CaYNiSn₆ (Amm2, No. 38) was studied in ML-r2SCAN meta-GGA, where its Drude plasma energy ħΩ_p equals 4.43 eV.